Learned estimates of DFT results for known or invented materials

According to ML-r²SCAN+rVV10, Au4PbBa2CsF27 (space group C2, #5) has a shear modulus G of 9.7 GPa.